Estimated by a model fitted to DFT

compound & method & work per unit area to separate the interface into two free surfaces [J/m²] \\
\hline
Fd-3m YRh2(110) on P6/mmm ZrB2(10-11) & ML-predicted r²SCAN+rVV10 & 4 \\